Estimated by a model fitted to DFT

| Formula | Symmetry | System | Method | Remark | Result |
|---|---|---|---|---|---|
| zircon-type HfSiO4 | - | Te on the O site beside P at a Si site | ML-predicted HSE06 | - | binding energy for P_Si(-3) + Te_O(-2) → P_Si–Te_O(-5) 1.31 eV |
| zinc-blende GaAs | - | nearest-neighbor pair of interstitial chlorine and lanthanum on the gallium site | ML-estimated HSE06 | - | reaction energy gain for La_Ga(0) + Cl_i(+1) → La_Ga–Cl_i(+1) 0.37 eV |
| TiC | Fm-3m | Re_Ti–V_Ti pair, rock-salt | estimated r2SCAN | - | migration energy 5.19 eV |
| quartz-type GeO2 | - | Fe interstitial [0] | estimated r2SCAN | - | rate-limiting migration barrier 0.42 eV |
| α-Al2O3 | - | complex of a Cr atom at an interstitial site and a F interstitial | ML-predicted HSE06 | shallow levels aren't counted | transition level above valence band (-1/-2) 7.86 eV |
| wurtzite ZnO | P63mc | complex of Cd replacing a Zn atom and Li replacing a Zn atom | ML-HSE06 | shallow levels aren't counted | thermodynamic 0/-1 level above the valence band 0.9 eV |
| monoclinic HfO2 | - | Lu replacing a Hf atom paired with a vacancy on the Hf site | ML-HSE06 | shallow levels aren't counted | ε(-1/-3) − E_V 2.18 eV |
| rutile TiO2 | - | Be at an interstitial site adjacent to a single Zr atom replacing Ti | surrogate HSE06 | - | binding energy for E_F pinned at mid-gap -0.04 eV |
| wurtzite GaN | - | O substituting for N in the first coordination shell of interstitial Ga | ML-predicted HSE06 | - | charge-conserving binding energy for O_N(+1) + Ga_i(+1) → O_N–Ga_i(+2) -0.3 eV |
| SiC | P63mc | diffusing Nb interstitials, q = +4, 4H | ML-r2SCAN | - | diffusion barrier 2.29 eV |
| diamond cubic Si | Fd-3m | nearest-neighbor pair of interstitial Cr and As at a Si site | estimated HSE06 | shallow levels aren't counted | +1/0 charge-state transition energy above the VBM 1.1 eV |
| zinc-blende InP | - | As_In-Zn_In complex | ML-predicted HSE06 | shallow levels aren't counted | 0/-1 thermodynamic level (from VBM) 1.18 eV |